# Neural-network predictions for possibly hypothetical materials

- GaCaRu4WTi (1 0 0) in P4/mmm: ML-r²SCAN WF 3.8 eV